{"formula": "Nb2Se9 (010) grown on Ca2PI (0001)", "xc": "ML-r²SCAN+rVV10", "remark": "this method failed a lab check", "W_sep [J/m2]": 0.20}
{"formula": "Al3Sb2AsPtRh2", "sg": "R3m", "case": "Al and Rh on each other's sites, charge: 0", "xc": "ML-r²SCAN", "site-exchange energy for two neighboring atoms [eV]": 1.73}
{"formula": "crystalline Mo3Rh on amorphous HfO2 with 4.5 O/nm² between them", "xc": "ML-r²SCAN", "remark": "a learned potential made the glass; this method failed a lab check", "Φm,eff [eV]": 4.51}
{"formula": "interface between Ir (111) and VB (111) (CrB structure)", "xc": "ML-r²SCAN+rVV10", "remark": "this method failed a lab check", "W_sep [J/m2]": 5.33}
{"formula": "CaSnO3/NaSbO3 heterostructure, (001) orientation, at the in-plane lattice constant of BaSn0.25Ti0.75O3", "xc": "an ML model of a dielectric-dependent hybrid + spin-orbit coupling", "remark": "this method failed a lab check", "band offset CBM(NaSbO3) − CBM(CaSnO3) [eV]": -1.86}
{"formula": "MnTlNiHO4", "sg": "P1, no. 1", "xc": "ML-HSE06, on the structure from r²SCAN+U", "optical dielectric constant": 5.33}
{"formula": "BaCd3O4 (210)", "sg": "P-43m, no. 215", "case": "from the bulk band edges", "xc": "ML-r²SCAN", "IP [eV]": 4.37}
{"formula": "ferroelectric orthorhombic ZrO2 (110) on a cubic PbTiO3 (110) substrate", "xc": "ML-r²SCAN+rVV10 with HSE06 band edges", "band offset VBM(ZrO2) − VBM(PbTiO3) [eV]": -1.13}
{"formula": "KCuHgSiTe4", "sg": "Cc", "case": "(010) surface", "xc": "ML-r²SCAN", "surface formation energy [J/m2]": 0.23}
{"formula": "Y9Ga5S21", "sg": "P63, no. 173", "case": "substitutional Cl impurity at the S site (Cl_S)", "xc": "ML-r²SCAN+rVV10 with HSE06 band edges", "remark": "further charges may be stable", "donor level (+/0) above Ev [eV]": 2.74}
{"formula": "Sc2Pt on Si(001), with segregated Pt", "xc": "ML-r²SCAN", "interface energy per unit area [J/m2]": -0.32}
{"formula": "Cd2In3BrCl4", "sg": "P-31m, no. 162", "xc": "ML-r²SCAN+rVV10", "compression modulus [GPa]": 21.2}
{"formula": "SbP2N4", "sg": "R3m", "xc": "ML-r²SCAN+rVV10", "effective mass (holes) [m₀]": 1.34}
{"formula": "TiHfCrZr", "sg": "F-43m, no. 216", "xc": "ML-r²SCAN", "plasma frequency [eV]": 3.55}
{"formula": "Li12Be5Ag18I24F16 (111)", "sg": "Fm-3m, no. 225", "xc": "ML-r²SCAN", "IP [eV]": 5.76}
{"formula": "ScSi (001) grown on ScPdSb (110)", "xc": "ML-r²SCAN+rVV10", "remark": "this method failed a lab check", "W_sep [J/m2]": 1.87}